Mg8Au2Pd (C2/m) was studied in ML-DFT-r2SCAN, where its E_coh equals 2.66 eV/atom.

Interstitial H in Cu2HgSnS4 (I-42m) was studied in ML-r2SCAN with HSE06 band edges (remark: further charges may be stable), where its donor ionization energy (0/1+) equals 0.00 eV.

Ba2ScTlF8 (P21) was studied in ML-DFT-r2SCAN, where its estimated direct band gap with SOC equals 5.16 eV.

PrSc(BO3)2 (R-3) was studied in ML-DFT-r2SCAN, where its electron eff. mass (ab plane) equals 2.51 mₑ.

Within ML-DFT-r2SCAN, La10Cd6Co4Se10O15 (P-1) is found to have a ratio of bulk modulus to shear modulus of 2.31.

Within ML-r2SCAN+rVV10, Tl2InTe3 (Cc) is found to have a mean acoustic wave velocity of 1.24 km s⁻¹.

Within ML-DFT-r2SCAN, NiTi2Mo14S31 (P1) is found to have an energetic preference for ferromagnetism over the lowest-lying alternative ordering of -2 meV per magnetic atom.

BiInSnGeTe6 (R3) was studied in ML-DFT-HSE06, where its estimated electronic band gap Eg with SOC included equals 0.51 eV.

Within ML-r2SCAN+rVV10, C16H14F2N3S (P1) is found to have an estimated Eg (direct) of 2.47 eV.

Al7Hf3Cr2 (I4/mmm) was studied in ML-DFT-r2SCAN, where its magnetic moment equals 0.001 μB/atom.

TaSb3S8 (R-3m) was studied in ML-r2SCAN+rVV10, where its phonon contribution to the Helmholtz free energy (T = 100 K) equals 29.8 meV/atom.

Sr2MgAu2 (C2/m) was studied in ML-DFT-r2SCAN, where its DOS at the Fermi level (SOC included) equals 0.516 per eV per atom.